Approximate values from a learned model.

1. tetragonal Hf2IrAu3(001) (#99): ML-RPBE Ead of H using RPBE -0.1 eV